Estimated by a model fitted to DFT

Ni(001)/LaScO3(001) (orthorhombic perovskite structure) by estimated r2SCAN+rVV10 (remark: this method failed a lab check: a work of adhesion's change between two substrates) → interfacial cleavage energy 1.84 J m⁻²
ScPt3(100) (Pm-3m)/CaGa2As2(10-14) (R-3m) by estimated r2SCAN+rVV10 (remark: this method failed a lab check: work of separation) → work of separation (WoS) 2.1 J m⁻²
LaCu2(0001) (P6/mmm)/Ti5Al2C3(0001) (R-3m) by estimated r2SCAN+rVV10 → work of separation (WoS) 3.81 J m⁻²
Si2N2O(110) (Cmc2_1)/ScNbO4(110) (P2/c) by estimated r2SCAN+rVV10 → work of separation (WoS) 2.08 J m⁻²